# Values estimated by a neural network for materials that may not exist (not simulated directly)

ML-HSE06 predicts that orthorhombic Y6Cu3Pb2O14 [Pbcn] has an effective mass of electrons of 4.4 m₀.
ML-r2SCAN gives orthorhombic Ca2LaNbN4 [Pmn2_1] an effective mass of electrons of 1.13 m₀.